Machine-learning estimates, not calculations

Within ML-r2SCAN+rVV10, a film of Cmcm BaZnOS(110) on R-3 CrGeTe3(0001) is found to have a W_sep of 0.5 J m⁻².
Within ML-r2SCAN+rVV10, a film of P213 RhSi(100) on Fm-3m Ir(100) is found to have a W_sep of 4.5 J m⁻².
a film of C2/m Nb2Se(001) on Fm-3m Co(111) was studied in ML-r2SCAN+rVV10, where its W_sep equals 2.2 J m⁻².
Cd(0001) on NiGe(011) (MnP structure) was studied in ML-r2SCAN+rVV10 (remark: this method has passed no lab check, and failed one on pairs that react), where its W_sep equals 1.4 J m⁻².
Within ML-r2SCAN+rVV10, a film of R-3c Ni3C(10-14) on P63/mmc Tb(10-11) is found to have a W_sep of 4.4 J m⁻².
a film of P6/mmm BaAg5(10-10) on C2/m TaSb2(20-1) was studied in ML-r2SCAN+rVV10, where its W_sep equals 1.6 J m⁻².
a film of R-3c AlF3(10-14) on P2/c MgWO4(010) was studied in ML-r2SCAN+rVV10, where its W_sep equals 1 J m⁻².
R32 Ni3Se2(01-12) on Pnnm CuSe2(101) was studied in ML-r2SCAN+rVV10, where its W_sep equals 0.7 J m⁻².
Within ML-r2SCAN+rVV10, a film of Fm-3m CdF2(111) on Fdd2 PtF4(110) is found to have a W_sep of 0.8 J m⁻².
a film of R-3m Pt2Te3(0001) on Fd-3m YNi2(110) was studied in ML-r2SCAN+rVV10, where its W_sep equals 2 J m⁻².
a film of I4/mmm VNi3(101) on P6422 TaSi2(10-10) was studied in ML-r2SCAN+rVV10, where its W_sep equals 5.1 J m⁻².
Pb(111) on O-terminated PdCoO2(0001) was studied in ML-r2SCAN+rVV10 (remark: this method has passed no lab check, and failed one on pairs that react), where its W_sep equals 2.5 J m⁻².
Within ML-r2SCAN+rVV10, Immm Ti3B4(001) on P63/mmc MnSb(10-11) is found to have a W_sep of 2.7 J m⁻².
a film of P-3m1 SrMg2Sb2(10-11) on Fm-3m CaTe(100) was studied in ML-r2SCAN+rVV10, where its W_sep equals 0.7 J m⁻².
a film of I4/mmm Pr2O2Te(103) on Fm-3m Mg2Si(110) was studied in ML-r2SCAN+rVV10, where its W_sep equals 1.1 J m⁻².
Within ML-r2SCAN+rVV10, a film of F-43m DyNiSb(100) on P42/mnm ZnF2(101) is found to have a W_sep of 1.7 J m⁻².
P4/mbm Hf3Ge2(110) on Pm-3n Nb3Ge(110) was studied in ML-r2SCAN+rVV10, where its W_sep equals 4.4 J m⁻².
a film of Fm-3m Pd(111) on P21/c Ba2TiO4(001) was studied in ML-r2SCAN+rVV10 (remark: this method failed a lab check: work of separation), where its W_sep equals 0.9 J m⁻².
Within ML-r2SCAN+rVV10, a film of I4/mcm Hf2Si(001) on Fm-3m LiI(100) (remark: this method failed a lab check: work of separation) is found to have a W_sep of 1 J m⁻².
Within ML-r2SCAN+rVV10, Tl(0001) on IrSi(011) (MnP structure) (remark: this method has passed no lab check, and failed one on pairs that react) is found to have a W_sep of 1.5 J m⁻².
Fm-3m Li2O(111) on I41/amd NbBO4(100) was studied in ML-r2SCAN+rVV10, where its W_sep equals 1.3 J m⁻².
Within ML-r2SCAN+rVV10, a film of Pnma PdSi(101) on Cmc21 Cs2Se3(110) (remark: this method failed a lab check: work of separation) is found to have a W_sep of 0.8 J m⁻².
Within ML-r2SCAN+rVV10, a film of Fd-3m Ti2C(110) on Fm-3m Ag(110) is found to have a W_sep of 3.1 J m⁻².
Within ML-r2SCAN+rVV10, Na(110) on AlF3(11−20) (remark: this method failed a lab check: a work of adhesion's change between two substrates) is found to have a W_sep of 0.6 J m⁻².
a film of Im-3m Na(110) on P42/mnm TaO2(110) was studied in ML-r2SCAN+rVV10, where its W_sep equals 1.1 J m⁻².
a film of C2/m TaTe2(20-1) on P-3m1 PtTe2(0001) was studied in ML-r2SCAN+rVV10, where its W_sep equals 0.4 J m⁻².
Within ML-r2SCAN+rVV10, P42/mnm MoO2(101) on P-3m1 Sc2C(0001) is found to have a W_sep of 3.9 J m⁻².
a film of Cmcm ZrSi2(010) on Fdd2 Ag2O3(010) was studied in ML-r2SCAN+rVV10 (remark: this method failed a lab check: work of separation), where its W_sep equals 9.9 J m⁻².
a film of Im-3m Ta(110) on Fm-3m Au(111) was studied in ML-r2SCAN+rVV10, where its W_sep equals 4.1 J m⁻².
a film of I4/mcm CoSn2(110) on P-3m1 La2O2S(0001) was studied in ML-r2SCAN+rVV10 (remark: this method failed a lab check: work of separation), where its W_sep equals 0.6 J m⁻².
a film of I4/mmm Mn2Au(001) on Cmcm Pd3S(001) was studied in ML-r2SCAN+rVV10, where its W_sep equals 3.2 J m⁻².
P-31c Ti3O(0001) on P63/mmc InSe(0001) was studied in ML-r2SCAN+rVV10 (remark: this method failed a lab check: work of separation), where its W_sep equals 2.5 J m⁻².